Neither calculated nor measured, every value below is a machine-learned model's estimate of what the named method would find. Some random noise has been added.

At the surrogate r²SCAN level, the segregation energy (dopant energy at the best interface site minus that inside the semiconductor) for an extra vanadium atom between lattice sites at an interface site in the CaO/Si(001) stack (remark: an idealized interface; a learned potential made the glass) is -2.6 eV.
Applied to the Al_Si substitutional defect at the boundary between Si(110) and a film of Pd$_2$Ga (remark: an idealized interface), surrogate r²SCAN gives the segregation energy (dopant energy at the best interface site minus that inside the semiconductor) as -1.67 eV.
Within surrogate r²SCAN, the interface segregation energy (referenced to the dopant inside the semiconductor, negative if the best interface site attracts it) for interstitial Na where TiRh$_3$ meets Si(001) (remark: an idealized interface) comes to about -2.8 eV.
If you need the interface segregation energy for an interstitial Ta atom at the W/SiGe(110) interface (remark: an idealized interface), surrogate r²SCAN gives -3.14 eV.
With exchange and correlation described by surrogate r²SCAN, the segregation energy (negative when the best interface site is more stable than a site inside the semiconductor) for a single Mn interstitial at the interface between Rh$_2$Ge and Si(001) (remark: an idealized interface) is -2.3 eV.
Modelling TiSi$_2$ on Ge(110) with an extra Ag atom between lattice sites at the interface (remark: an idealized interface) with surrogate r²SCAN, one finds that the dopant segregation energy (best interface site relative to the semiconductor interior, negative if the interface is preferred) is -2.3 eV.
With surrogate r²SCAN, the segregation energy (final minus initial energy as the dopant leaves the semiconductor interior for the best interface site) for a single Al atom replacing Si at the plane of contact between PdSi and Si(110) (remark: an idealized interface) is about -1.4 eV.
We consider RhO$_2$ (relaxed from COD 1538934) on SiGe(001) with interstitial Na at the interface (remark: an idealized interface), for which the surrogate r²SCAN segregation energy is -3.3 eV.
Entry for the Co (hcp)/Si(001) interface with a substitutional Zn atom (remark: an idealized interface): surrogate r²SCAN minimum segregation energy (interface minus semiconductor interior, at the most favourable site) = about -2.7 eV.
